Estimates, from a fitted model

For each compound: ML-estimated band-gap energy [eV]; ML-estimated compression modulus [GPa]; ML-estimated volume per atom [Å³]; ML-estimated melting point [K]
GaAg4SbO6: 1.89 110 13.64 1186
lithium aluminum disulfide (LiAlS<sub>2</sub>): 4.84 50 19.69 1498
Y<sub>0.95</sub>Yb<sub>0.05</sub>Al<sub>3</sub>B<sub>4</sub>O<sub>12</sub> [R32]: 6.65 190 8.93 1624
V<sub>2</sub>Nd<sub>2</sub>IO<sub>9</sub>: 3.30 90 15.39 1697
Gd2HoNbO7: 4.02 140 13.43 2262
AlInS<sub>3</sub>: 2.85 37 22.9 1231
Ca<sub>2</sub>BaSb<sub>2</sub>: 1.74 30 38.0 1675
Li<sub>3</sub>La<sub>0.92</sub>Ce<sub>0.08</sub>As<sub>2</sub>: 0.88 52 19.09 1505